Crystal & Symmetry & Theory & Remark & Result \\
\hline
GaN(10$\bar{1}$0) (P6$_3$mc)/Nb$_3$Te$_4$(10$\bar{1}$0) (P6$_3$/m) junction & - & ML-r²SCAN+rVV10 & this method failed a lab check & work of separation 1.42 J/m² \\
monoclinic Mo$_7$ZrSe$_{13}$S$_{15}$ & P2 & ML-HSE06 & - & predicted band gap 1.80 eV \\
monoclinic Ru$_2$NiNaRb$_5$O$_8$ & C2/c & ML-r²SCAN+U & without LO-TO splitting & highest zone-center phonon 750 cm⁻¹ \\
Rh(111) bonded to Mo-terminated MoB$_2$(0001) (rhombohedral MoB$_2$ type) & - & ML-r²SCAN+rVV10 & this method failed a lab check & work of separation 5.74 J/m² \\